Estimates, from a fitted model

For each compound: ML-estimated band gap [electron volts]; ML-estimated thermal conductivity λ [W/m·K]; ML-estimated volume per atom [Å³/atom]; ML-estimated ε_∞
ZnK6Te4: 2.72 0.93 38 3.96
Cs4Bi2MgH12: 2.05 0.95 21 4.23
CsPPb0.94Ca0.06O4: 4.32 1.00 18.2 3.18
Ni2NF: 2.40 17.9 9.9 5.4
Y0.99Cr0.01VO4: 3.68 9.7 13.3 3.95
BGeFeS4 (space group Pnma, no. 62): 1.63 2.29 18.3 7.2
Co2Si2CuH2O6 (space group Cmce): 2.95 2.75 10.6 3.37
SnBaS3: 1.69 1.02 25 6.6